Estimated by a model fitted to DFT

TmIn₃(100) (Pm3̄m) on Ti₃O(0001) (P3̄1c) by ML-estimated r²SCAN+rVV10 → work of separation 3.2 J/m²
NbB₂(0001) (P6/mmm) on MnAl(001) (P4/mmm) by ML-estimated r²SCAN+rVV10 → work of separation 5.2 J/m²
TiGa₃(101) (I4/mmm) on KBr(110) (Fm3̄m) by ML-estimated r²SCAN+rVV10 (remark: this method failed a lab check: work of separation) → work of separation 0.5 J/m²
BaBr₂(100) (Pnma) on Ca₃VN₃(100) (Cmcm) by ML-estimated r²SCAN+rVV10 → work of separation 0.9 J/m²
BaAg₅(0001) (P6/mmm) on Nb₃Al₂C(100) (P4₁32) by ML-estimated r²SCAN+rVV10 → work of separation 2.4 J/m²
P6/mmm HfB2(10-11) on F-43m SiC(100) by ML-estimated r²SCAN+rVV10 (remark: this method failed a lab check: work of separation) → work of separation 4.9 J/m²
Al(100) (Fm3̄m) on CuAu₃(110) (Pm3̄m) by ML-estimated r²SCAN+rVV10 → work of separation 2.9 J/m²
Ni₂B(101) covered by Pt(001) by ML-estimated r²SCAN+rVV10 (remark: this method has passed no lab check, and failed one on pairs that react) → work of separation 4.3 J/m²